Approximate values: calculated results with some random noise added.

The φBn that approximate r2SCAN with HSE06 band edges assigns to AlGaN₂(0001̄) covered by Zr₅Pb₃ (remark: this method failed its lab check) is about 1.48 eV.
Going by approximate r2SCAN with hybrid band edges, the CBO (insulator relative to the semiconductor) for the GaN/a-Al₀.₅Zr₀.₅O₁.₅N₀.₁₇ interface (remark: a learned potential made the glass; this method failed a lab check: barrier for electrons) should be 1.71 eV.
In the approximate r2SCAN+rVV10 with HSE06 band edges description of a film of Pd(111) on wolframite-type MgWO₄(1̄11), the φBn is 1.43 eV.
For a cubic Laves phase YRh₂(100) contact to cubic Cu₃VS₄(100) (remark: this method failed a lab check: a barrier's change between two metals on one substrate), the φBn at the approximate r2SCAN+rVV10 with HSE06 band edges level of theory is 0.7 eV.
Note on InP(110) covered by C₄₉-TiSi₂ (remark: this method failed a lab check: a barrier's change between two contacts on one III–V crystal; this method failed a lab check: a barrier's change between two nitrides or other such compounds on Si or Ge): φBn with approximate r2SCAN with HSE06 band edges is about 0.3 eV.
With exchange and correlation described by approximate r2SCAN+rVV10 with HSE06 band edges, the φBn for 1L antimonene/NbS₂ (remark: this method failed a lab check: a barrier's change between two contacts, against spectra) is about 1.63 eV.
Within approximate r2SCAN+rVV10 with HSE06 band edges, the φBn for a cubic LaNi₂(111) contact to hexagonal WSe₂(0001) (remark: this method failed a lab check: a barrier's change between two metals on one substrate) comes to 0.6 eV.
As for N-terminated diamond(110) covered by Hf₂Pd (remark: this method failed its lab check), the φBn with approximate r2SCAN with HSE06 band edges comes out at 2.46 eV.
Modelling a cubic TiW(100) [bcc (100)] contact to orthorhombic Sr₂Ge(100) (remark: this method failed a lab check: a barrier's change between two metals on one substrate) with approximate r2SCAN+rVV10 with HSE06 band edges, one finds that the φBn is about 0.3 eV.
We consider WSi2 on Si(111), with segregated Cl (remark: this method failed its lab check), for which the approximate r2SCAN with HSE06 band edges φBn is about 0.48 eV.
What does approximate r2SCAN+rVV10 with HSE06 band edges give for the φBn of Pm-3m PrHg(110) on R-3c Ba3W2O9(11-23) (remark: this method failed a lab check: a barrier's change between two metals on one substrate; 4f levels left out)? 0.73 eV.
Approximate r2SCAN with hybrid band edges predicts the CBO (insulator relative to the semiconductor) for the GaAs/a-Y₀.₆Nb₀.₄O₁.₉ interface (remark: a learned potential made the glass; this method failed its lab check) to be 1.29 eV.
The approximate r2SCAN+rVV10 with HSE06 band edges prediction for the φBn of P4/mbm YB4(100) on P63/mmc SrIn2P2(0001) (remark: this method failed a lab check: a barrier's change between two metals on one substrate) is about 0.48 eV.
Checked the approximate r2SCAN+rVV10 with HSE06 band edges φBn for P63/mmc Cr2AlC(10-10) on Fm-3m PbS(100) (remark: this method failed a lab check: a barrier's change between two metals on one substrate) and got about 0.00 eV.
